Learned estimates of DFT results for real and hypothetical materials (not first-principles results)

ML-r²SCAN with HSE06 band edges predicts that Ga_i in GaO3Sc in C2/m (in the growth limit that most favours this defect) (remark: further charges may be stable) has a defect formation energy at mid-gap of 1.93 eV.
ML-DFT (r2SCAN) predicts that the (0001) surface of B7Hf2LiScTl in P-3m1 has a work function φ of 3.89 eV.
ML-DFT (r2SCAN) predicts that the RuSc/amorphous SiO2 interface (remark: a learned potential made the glass; this method failed a lab check) has a WF_eff of 3.46 eV.
ML-r²SCAN+rVV10 predicts that Sr(ClO3)2·Sc2O in C2/c has a shear modulus of 32.7 GPa.